Estimated by a model fitted to DFT

Compound  Symmetry  Case  Functional  Complex binding energy for total charge +2 [eV]
beta-Ga2O3  C2/m  Al on Ga's site next to C on Ga's site  ML-HSE06  0.06